Estimated by a model fitted to DFT

Pnma NiSi(001) on Cmcm CrB(021)
functional: estimated r2SCAN+rVV10
work of separation: 4.44 J/m²

I-42d CuAlTe2(110) on F-43m CdS(110)
functional: estimated r2SCAN+rVV10
work of separation: 1.15 J/m²

ZrMo2(111) (Fd-3m)/WSi2(110) (I4/mmm)
functional: estimated r2SCAN+rVV10
work of separation: 4.84 J/m²

ZrC(100) (Fm-3m)/TiAl(001) (P4/mmm)
functional: estimated r2SCAN+rVV10
work of separation: 3.41 J/m²

RuB2(110) (Pmmn)/GaN(110) (F-43m)
functional: estimated r2SCAN+rVV10
remark: this method failed a lab check: work of separation
work of separation: 2.76 J/m²

LaMg3(100) (Fm-3m)/LuS(100) (Fm-3m)
functional: estimated r2SCAN+rVV10
work of separation: 1.36 J/m²

R-3m Sb(0001) on Pnnm Pd2B(010)
functional: estimated r2SCAN+rVV10
work of separation: 1.33 J/m²

Ru(0001) (P6_3/mmc)/Hf2Ge(211) (I4/mcm)
functional: estimated r2SCAN+rVV10
work of separation: 4.54 J/m²

Nb2AlC(10-10) (P6_3/mmc)/In(110) (I4/mmm)
functional: estimated r2SCAN+rVV10
work of separation: 1.83 J/m²

Ag(001)/B-terminated AlB2(0001) (aluminium diboride structure) stack
functional: estimated r2SCAN+rVV10
remark: this method has passed no lab check, and failed one on pairs that react
work of separation: 2.05 J/m²

I4/mmm TiGa3(101) on R3m CsGeI3(11-20)
functional: estimated r2SCAN+rVV10
remark: this method failed a lab check: work of separation
work of separation: 0.95 J/m²

Pt2Si3(0001) (P6_3/mmc)/RuSi(100) (P2_13)
functional: estimated r2SCAN+rVV10
remark: this method failed a lab check: work of separation
work of separation: 3.16 J/m²

CoSi2(111) (Fm-3m)/CoPt(100) (P4/mmm)
functional: estimated r2SCAN+rVV10
work of separation: 3.76 J/m²

Co(100) (Fm-3m)/CuAl2(110) (I4/mcm)
functional: estimated r2SCAN+rVV10
work of separation: 4 J/m²

MnPt(110) (P4/mmm)/SrPd2(110) (Fd-3m)
functional: estimated r2SCAN+rVV10
work of separation: 2.89 J/m²

NbP(103) (I4_1md)/BN(0001) (P6_3/mmc)
functional: estimated r2SCAN+rVV10
remark: this method failed a lab check: work of separation
work of separation: 0.34 J/m²

P63mc AlN(10-10) on Pnnm FeAs2(010)
functional: estimated r2SCAN+rVV10
work of separation: 1.61 J/m²

AuSn4(001) (Ccce)/ZnWO4(110) (P2/c)
functional: estimated r2SCAN+rVV10
remark: this method failed a lab check: work of separation
work of separation: 0.68 J/m²

Al3Sc(111) on Ta-ended Ta2N(10−11) (ε-Fe2N structure)
functional: estimated r2SCAN+rVV10
remark: this method has passed no lab check, and failed one on pairs that react
work of separation: 3.5 J/m²

Ni5Ge3(110) (C2)/HoTl(110) (Pm-3m)
functional: estimated r2SCAN+rVV10
work of separation: 2.78 J/m²

Pm-3m YbIn(110) on Pnma Nb2C(201)
functional: estimated r2SCAN+rVV10
work of separation: 2.86 J/m²

InGaAs2(112) (P-4m2) [zincblende (110)]/Ca3WO6(10-1) (P2_1/c)
functional: estimated r2SCAN+rVV10
work of separation: 1.24 J/m²

Fm-3m DyH2(111) on R-3m Bi3Se4(0001)
functional: estimated r2SCAN+rVV10
work of separation: 1.27 J/m²

C2/m ZnV2O6(201) on R-3c Ga2O3(10-11)
functional: estimated r2SCAN+rVV10
work of separation: 2 J/m²